Predictions of a model fitted to DFT for materials that may not exist

ML-DFT-HSE06 run on K₈Na₃LiSb₄O₁₆ (No. 121) finished: estimated bandgap energy = 4.34 eV
ML-DFT-HSE06 run on LiScRhSb (No. 216) finished: estimated bandgap energy = 1.26 eV
ML-DD-RSH-CAM run on Sr3Ca3As4O16 (P-1) finished: estimated bandgap energy = 8.03 eV
ML-DFT-HSE06 run on Be₂InSn₂BO₉ (No. 63) finished: estimated bandgap energy = 4.03 eV
ML-DFT-HSE06 run on Eu₃PbSBr₂O₃ (No. 10) finished: estimated bandgap energy = 1.48 eV
ML-DFT-HSE06 run on YBi3Te6 (R-3m) finished: estimated bandgap energy = 1.25 eV
ML-DFT-HSE06 run on Ra3Tb2O6 (P42/mnm) (remark: 4f levels left out) finished: estimated bandgap energy = 3.84 eV
ML-HSEsol run on Cd₉Zn₂InPSe₁₁ (No. 156) finished: estimated bandgap energy = 1.27 eV
ML-DFT-HSE06 run on CsTl₂NbS₄ (No. 121) finished: estimated bandgap energy = 3.04 eV
ML-QSGW run on Rb₂AgAsS₄ (No. 70) finished: estimated bandgap energy = 4.14 eV
ML-DFT-HSE06 run on CaIn₂Si₂O₈ (No. 14) finished: estimated bandgap energy = 4.61 eV
ML-DFT-HSE06 run on CuTi2SbO6 (Pbca) finished: estimated bandgap energy = 2.28 eV
ML-DFT-HSE06 run on SrPtS2 (Cmcm) finished: estimated bandgap energy = 1.09 eV
ML-DD-RSH-CAM with spin-orbit coupling run on Sr₆TiO₈ (No. 225) finished: estimated bandgap energy = 6.33 eV
ML-GW (G₀W₀@r2SCAN) run on AgPdAuSiSe₄ (No. 4) finished: estimated bandgap energy = 1.26 eV
ML-DFT-HSE06 run on Mg2AuAlO5 (P63/mmc) finished: estimated bandgap energy = 2.84 eV
an ML model of an optimally tuned hybrid with spin-orbit coupling run on cesium fluorosulfite (CsSO₂F) (No. 62) finished: estimated bandgap energy = 8.78 eV
ML-DFT-HSE06 run on Na₄H₂O (No. 55) finished: estimated bandgap energy = 3.79 eV
ML-HSE06+D3 run on BNHF (No. 164) finished: estimated bandgap energy = 7.05 eV
ML-G0W0 with spin-orbit coupling run on HfZrBi₂O₇ (No. 8) finished: estimated bandgap energy = 3.79 eV
ML-DFT-HSE06 run on Ba₂ZnSbP (No. 11) finished: estimated bandgap energy = 0.88 eV
ML-DFT-HSE06 run on C₁₃H₁₀N₄S (No. 15) finished: estimated bandgap energy = 3.32 eV
ML-DFT-HSE06 run on Sr₄Bi₂O₉ (No. 14) finished: estimated bandgap energy = 2.44 eV
ML-DFT-HSE06 run on Zn3Cr8HgSe4S12 (R3m) finished: estimated bandgap energy = 1.48 eV
ML-DFT-HSE06 run on ThTi₄S₈ (No. 166) finished: estimated bandgap energy = 0.04 eV
ML-DFT-HSE06 run on Bi6O5Cl8 (P1) finished: estimated bandgap energy = 3.97 eV
ML-DFT-HSE06 run on C₈H₁₂ClCu (No. 2) finished: estimated bandgap energy = 4.58 eV
ML-DFT-HSE06 run on LaNdF6 (Pmc21) (remark: 4f levels left out) finished: estimated bandgap energy = 9.59 eV
ML-DFT-HSE06 run on MnSnO₂ (No. 166) finished: estimated bandgap energy = 0.00 eV
ML-DFT-HSE06 run on C₂₀H₁₆Sr₂N₁₀O₁₆ (No. 156) finished: estimated bandgap energy = 2.51 eV
ML-DFT-HSE06 run on Sr₂H₃I (No. 164) finished: estimated bandgap energy = 2.94 eV
ML-DD-r2SCANH with spin-orbit coupling run on Na₃TaTlTeS₃F₇ (No. 2) finished: estimated bandgap energy = 3.67 eV